crystal & symmetry & case & theory & remark & result \\
\hline
Zn3Be3Sb4Te3S9 & C2/c, monoclinic & - & ML-r2SCAN+rVV10 & - & incompressibility 39.9 GPa \\
AcTlN2 & R-3m, rhombohedral & - & ML-r2SCAN+rVV10 & - & average electron effective mass 0.248 m0 \\
Li2ZnSnS4 & Pmn21 & (101) surface & ML-r²SCAN & - & ionization energy 6.21 eV \\
a-Zn0.37Al0.32Hf0.31O1.47 & - & - & ML-r2SCAN with HSE06's shift & a learned potential made the glass; this method failed a lab check & estimated Tauc bandgap E_g 4.55 eV \\
Si5ReO12 & P-1, triclinic & - & ML-r2SCAN, quasi-harmonic to first order & - & r²SCAN orientation-averaged coefficient of linear thermal expansion at 300 K 6.6 ×10⁻⁶ K⁻¹ \\
Cr2LaAgO8 & Pbca, orthorhombic & - & ML-r²SCAN & - & estimated energy gap 1.81 eV \\
PuCs2S3 & C2/m, monoclinic & - & ML-r2SCAN+rVV10 & - & average electron effective mass 13.0 m0 \\
Sb2Se3 & Pnma & Hg on Se's site, in the growth that favours it most & ML-r2SCAN+rVV10 with HSE06 band edges & further charges may be stable & defect formation energy with E_F halfway between the VBM and CBM 1.06 eV \\
C22H30MgN4O12(111) slab & P-1, triclinic & from the bulk band edges & ML-HSE & - & ionization energy 6.51 eV \\
PuScK2Ge6 & P6_3/m, hexagonal & - & ML-r²SCAN & - & hole effective mass m_p* 1.95 m0 \\
Y7AlBr12 & C2 & - & ML-r2SCAN+rVV10 & - & plasma frequency 1.15 eV \\
KLiLa2Se4 & P-43m & - & ML-r²SCAN & - & shear modulus 19.2 GPa \\